TiGaSi4 [P1]; ML-DFT (r2SCAN); bulk modulus 120 GPa
ScZrGaAl [P2/m]; ML-DFT (r2SCAN); bulk modulus 96 GPa